Surrogate-model predictions for known or invented materials.

[ML-r²SCAN] Gd3Dy3Bi2Br8O8 (P-1, #2): m_h = 2.93 m_0
[ML-r2SCAN+U] Al2VO5 (Pnnm, #58): m_h = 7.3 m_0
[ML-r2SCAN+U] Ca2MnGeO6 (I4/m): m_h = 2.26 m_0
[ML-r2SCAN+U] Cu3NiPd2O6 (P21/c): m_h = 2.96 m_0